Crystal	Space group	Case	Method	Remark	Result
rhombohedral Sn2MgCa2Li2Te6	R-3m, No. 166	hydrogen interstitial (H_{i})	an ML model of the study of a defect (r²SCAN+rVV10, against HSE06's band edges)	further charges may be stable	defect formation energy at mid-gap under the most favorable growth conditions 1.42 eV
monoclinic CdV2O6 (cadmium metavanadate)	C2/m, No. 12	fluorine incorporated on the oxygen sublattice (F_{O}), at the chemical potential limit most favorable to the defect	ML-r²SCAN with HSE06 band edges	further charges may be stable	defect formation energy with E_F halfway between the VBM and CBM -0.35 eV
monoclinic CoV2O6 (cobalt metavanadate)	C2/m, No. 12	tin incorporated on the cobalt sublattice (Sn_{Co})	an ML model of the study of a defect (r²SCAN+rVV10, against HSE06's band edges)	further charges may be stable	defect formation energy at mid-gap under the most favorable growth conditions 0.77 eV
monoclinic sodium hexafluoroscandate	-	hydrogen interstitial (H_{i}), at the chemical potential limit most favorable to the defect	ML-r²SCAN with HSE06 band edges	further charges may be stable	defect formation energy with E_F halfway between the VBM and CBM 1.03 eV
orthorhombic LaS2 (lanthanum disulfide)	Pnma, No. 62	phosphorus incorporated on the sulfur sublattice (PS), at the chemical potential limit most favorable to the defect	ML-r²SCAN with HSE06 band edges	further charges may be stable	defect formation energy with E_F halfway between the VBM and CBM 1.34 eV
orthorhombic ScNbO4 (scandium niobate)	Pnc2, No. 30	praseodymium incorporated on the scandium sublattice (PrSc), at the chemical potential limit most favorable to the defect	ML-r²SCAN with HSE06 band edges	further charges may be stable	defect formation energy with E_F halfway between the VBM and CBM 1.18 eV
ZnPb2O3	Pnma	Pb vacancy, in the growth that favours it most	ML-r²SCAN with HSE06 band edges	further charges may be stable	defect formation energy with E_F halfway between the VBM and CBM 1.76 eV
orthorhombic ZnGa2O4 (zinc gallate)	Imma, No. 74	fluorine incorporated on the oxygen sublattice (FO), at the chemical potential limit most favorable to the defect	ML-r²SCAN with HSE06 band edges	further charges may be stable	defect formation energy with E_F halfway between the VBM and CBM -0.64 eV